A fitted model's guesses

We ran ML-r2SCAN+U on NiMnHf2O7 (C2) and found that its volume dependence of the magnetic moment, ∂ln m/∂ln V is 0.31. We ran ML-DFT-r2SCAN on rhombohedral BaLaCoRu$_{3}$ (R-3m) and found that its volume dependence of the magnetic moment, ∂ln m/∂ln V is 1.13. When Pr2Ni12As7 (P-6) is calculated with ML-DFT-r2SCAN (remark: 4f moments left out), the volume dependence of the magnetic moment, ∂ln m/∂ln V is 3.72. When Th2CoSn3 (P63/mmc) is calculated with ML-DFT-r2SCAN, the volume dependence of the magnetic moment, ∂ln m/∂ln V is 1.91. When SiNi3GeBPd3 (P-4m2) is calculated with ML-DFT-r2SCAN, the volume dependence of the magnetic moment, ∂ln m/∂ln V is 4.27. We ran ML-DFT-r2SCAN on LaCu2Sn (Cmcm) and found that its volume dependence of the magnetic moment, ∂ln m/∂ln V is 0.74. We ran ML-DFT-r2SCAN on hexagonal La$_{3}$Sc$_{3}$IrSi$_{2}$ (P-62m) and found that its volume dependence of the magnetic moment, ∂ln m/∂ln V is 2.88. When monoclinic Zr$_{2}$CoPdMg (P2$_{1}$/m) is calculated with ML-DFT-r2SCAN, the volume dependence of the magnetic moment, ∂ln m/∂ln V is 3.60. When cubic ScCu$_{3}$O$_{4}$ (Pm-3n) is calculated with ML-DFT-r2SCAN, the volume dependence of the magnetic moment, ∂ln m/∂ln V is 0.21. We ran ML-DFT-r2SCAN on cubic HfTaV$_{4}$ (F-43m) and found that its volume dependence of the magnetic moment, ∂ln m/∂ln V is 8.17. When Cu2TaLa4 (P-42m) is calculated with ML-r2SCAN+rVV10, the volume dependence of the magnetic moment, ∂ln m/∂ln V is 3.91. When tetragonal Ru$_{5}$B$_{3}$ (I4/mcm) is calculated with ML-DFT-r2SCAN, the volume dependence of the magnetic moment, ∂ln m/∂ln V is 6.52. We ran ML-r2SCAN+U on rhombohedral Sr$_{3}$CrFe$_{2}$O$_{9}$ (R3m) and found that its volume dependence of the magnetic moment, ∂ln m/∂ln V is 0.21. When monoclinic V$_{2}$O$_{3}$(OH)$_{2}$ (C2/m) is calculated with ML-r2SCAN+U, the volume dependence of the magnetic moment, ∂ln m/∂ln V is 0.23. We ran ML-DFT-r2SCAN on Sc2ZrCo2 (C2/c) and found that its volume dependence of the magnetic moment, ∂ln m/∂ln V is 7.59. We ran ML-DFT-r2SCAN on trigonal LuTaCu$_{4}$Mo$_{5}$As (P-31m) and found that its volume dependence of the magnetic moment, ∂ln m/∂ln V is 4.50. We ran ML-DFT-r2SCAN on Fe8Sn6PdPtRh8 (P2/m) and found that its volume dependence of the magnetic moment, ∂ln m/∂ln V is 0.43. We ran ML-DFT-r2SCAN on tetragonal Y$_{3}$VSiGe (P-4m2) and found that its volume dependence of the magnetic moment, ∂ln m/∂ln V is 0.85. We ran ML-DFT-r2SCAN on cubic MnPdSb (F-43m) and found that its volume dependence of the magnetic moment, ∂ln m/∂ln V is 0.37. We ran ML-DFT-r2SCAN on orthorhombic Mn$_{4}$Rh$_{2}$As$_{3}$ (Amm2) and found that its volume dependence of the magnetic moment, ∂ln m/∂ln V is 0.64. We ran ML-r2SCAN+U on monoclinic CaV$_{3}$O$_{8}$ (C2/m) and found that its volume dependence of the magnetic moment, ∂ln m/∂ln V is 0.12. We ran ML-r2SCAN+U on ReAl2TeO6 (C2/c) and found that its volume dependence of the magnetic moment, ∂ln m/∂ln V is 0.18. When tetragonal Ru$_{3}$Ga (I4/mmm) is calculated with ML-DFT-r2SCAN, the volume dependence of the magnetic moment, ∂ln m/∂ln V is 4.12. We ran ML-DFT-r2SCAN on hexagonal GdCuSb (P6$_{3}$mc) and found that its volume dependence of the magnetic moment, ∂ln m/∂ln V is 0.06. When monoclinic Eu$_{5}$Ge$_{3}$S$_{12}$ (C2/m) is calculated with ML-DFT-r2SCAN, the volume dependence of the magnetic moment, ∂ln m/∂ln V is 0.06. We ran ML-DFT-r2SCAN on GeIr (P4/mmm) and found that its volume dependence of the magnetic moment, ∂ln m/∂ln V is 2.00. When trigonal Ba$_{3}$MnGe$_{2}$O$_{8}$ (P-3m1) is calculated with ML-r2SCAN+U, the volume dependence of the magnetic moment, ∂ln m/∂ln V is 0.03. When trigonal SrV$_{2}$Si$_{6}$Pd$_{3}$Rh$_{3}$ (P3m1) is calculated with ML-DFT-r2SCAN, the volume dependence of the magnetic moment, ∂ln m/∂ln V is 1.86. When monoclinic CuRuRhWO$_{7}$ (Pc) is calculated with ML-DFT-r2SCAN, the volume dependence of the magnetic moment, ∂ln m/∂ln V is 0.77. We ran ML-r2SCAN+U on Al4Zn3GaNi12Rh24 (C2) and found that its volume dependence of the magnetic moment, ∂ln m/∂ln V is 1.58. When Au2VSb (Pmmn) is calculated with ML-DFT-r2SCAN, the volume dependence of the magnetic moment, ∂ln m/∂ln V is 0.86.